Approximate values from a learned model for materials that may not exist (not calculations)

Formula, Space group, Case, Functional, Energy to exchange two nearby atoms [eV]
Sr-Pd-In compound SrPd2In, P63/mmc, "In_Pd + Pd_In antisite pair, charge: 0", ML-DFT (r2SCAN), 1.3
Ca-Pt-Zn-Mg compound CaPt2ZnMg, I-4m2, "Mg_Zn + Zn_Mg antisite pair, charge: 0", ML-DFT (r2SCAN), 0.0
Nb-Mn-Al compound NbMnAl2, P4/mmm, "Nb_Al + Al_Nb antisite pair, charge: 0", ML-DFT (r2SCAN), 1.4
Ta-W-Rh compound Ta6W5Rh, Immm, "W_Ta + Ta_W antisite pair, charge: 0", ML-DFT (r2SCAN), 0.0
Sr3LaCu2O8 (strontium lanthanum copper oxide), Amm2, "La_Sr + Sr_La antisite pair, charge: 0", ML-DFT (r2SCAN), -0.1
Y3LiB7 (yttrium lithium boride), Cmcm, "Li_Y + Y_Li antisite pair, charge: 0", ML-DFT (r2SCAN), 1.9
Ca7Cu27Ge2La6Pt4, I-4, "La_Ca + Ca_La antisite pair, charge: 0", ML-DFT (r2SCAN), -0.1
YPd12B6 (yttrium palladium boride), R-3m, "B_Pd + Pd_B antisite pair, charge: 0", ML-DFT (r2SCAN), 2.9
Pd16O7, I-43m, "Pd and O on each other's sites, charge: 0", ML-DFT (r2SCAN), 2.2
Sc-Pd-Pt compound Sc3Pd2Pt, P-3m1, "Sc_Pt + Pt_Sc antisite pair, charge: 0", ML-DFT (r2SCAN), 2.1
NiAlS2 (nickel aluminum sulfide), I212121, "Ni_S + S_Ni antisite pair, charge: 0", ML-DFT (r2SCAN), 3.3
Y3Zr3Ti2Ge, P-1, "Zr and Y on each other's sites, charge: 0", ML-r2SCAN+rVV10, 0.3